Estimated by a model fitted to DFT

Q: What does ML-r2SCAN+rVV10 give for FeNi<sub>3</sub>(111) (Pm-3m) covered by YPd<sub>3</sub>(111) (Pm-3m)?
A: The work of separation is 3.4 J/m².

Q: What does ML-r2SCAN+rVV10 give for Zn(0001) on MoO2(100) (tugarinovite structure) (remark: this method has passed no lab check, and failed one on pairs that react)?
A: The work of separation is 0.76 J/m².

Q: What does ML-r2SCAN+rVV10 give for Na(110) on Y-ended YB2(0001) (aluminium diboride structure) (remark: this method has passed no lab check, and failed one on pairs that react)?
A: The work of separation is 0.93 J/m².

Q: What does ML-r2SCAN+rVV10 give for Al<sub>2</sub>O<sub>3</sub>(0001) (R-3c) covered by Sn(110) (I4<sub>1</sub>/amd) (remark: this method failed a lab check: work of separation)?
A: The work of separation is 0.74 J/m².

Q: What does ML-r2SCAN+rVV10 give for Fm-3m ScSb(100) on P21/c MoO2(010)?
A: The work of separation is 1.11 J/m².

Q: What does ML-r2SCAN+rVV10 give for PdCoO<sub>2</sub>(01-15) (R-3m) covered by TiIr<sub>3</sub>(111) (Pm-3m)?
A: The work of separation is 3.13 J/m².

Q: What does ML-r2SCAN+rVV10 give for WSi<sub>2</sub>(101) (I4/mmm) covered by PdGe(011) (Pnma)?
A: The work of separation is 2.2 J/m².

Q: What does ML-r2SCAN+rVV10 give for LaInO<sub>3</sub>(010) covered by Au(001) (remark: this method failed a lab check: a work of adhesion's change between two substrates)?
A: The work of separation is 1.64 J/m².

Q: What does ML-r2SCAN+rVV10 give for CrGeTe<sub>3</sub>(0001) (R-3) covered by ZrSiSe(001) (P4/nmm) (remark: this method failed a lab check: work of separation)?
A: The work of separation is 0.3 J/m².

Task: estimate the ML-r2SCAN+rVV10 result for Ni<sub>2</sub>Si(100) (Pnma) covered by SrGa<sub>4</sub>(103) (I4/mmm).
Answer: work of separation 2.63 J/m²

Q: What does ML-r2SCAN+rVV10 give for KCl(110) covered by Bi(0001) (remark: this method failed a lab check: a work of adhesion's change between two substrates)?
A: The work of separation is 0.23 J/m².

Q: What does ML-r2SCAN+rVV10 give for Mg<sub>2</sub>Sn(110) (Fm-3m) covered by RhSi(110) (P2<sub>1</sub>3) (remark: this method failed a lab check: work of separation)?
A: The work of separation is 1.9 J/m².

Task: estimate the ML-r2SCAN+rVV10 result for BaCu<sub>2</sub>S<sub>2</sub>(101) (Pnma) covered by Pt<sub>3</sub>Te<sub>4</sub>(0001) (R-3m) (remark: this method failed a lab check: work of separation).
Answer: work of separation 0.54 J/m²

Task: estimate the ML-r2SCAN+rVV10 result for ZrC(100) (Fm-3m) covered by Nb<sub>3</sub>Te<sub>4</sub>(10-10) (P6<sub>3</sub>/m).
Answer: work of separation 1.51 J/m²

Task: estimate the ML-r2SCAN+rVV10 result for Pt<sub>2</sub>Te<sub>3</sub>(0001) (R-3m) covered by Cr<sub>3</sub>C(001) (Pnma).
Answer: work of separation 2.32 J/m²

Task: estimate the ML-r2SCAN+rVV10 result for KLuS<sub>2</sub>(10-14) (R-3m) covered by Cu(110) (Fm-3m) (remark: this method failed a lab check: work of separation).
Answer: work of separation 0.93 J/m²